MgCd2Te3 (No. 44), Al_Mg center by ML-r2SCAN with HSE06 band edges (remark: further charges may be stable) → E_c − ε(0/+) 0.02 eV
CaNi2O4 (Pnma) by ML-r2SCAN+U → absolute spin polarisation at the Fermi level 100.0 %